Machine-learning estimates, not calculations

We ran ML-HSE06 on Al substituting for Si adjacent to Be on the Si sublattice in 3C-SiC and found that its binding energy of the -1 complex is 0.09 eV.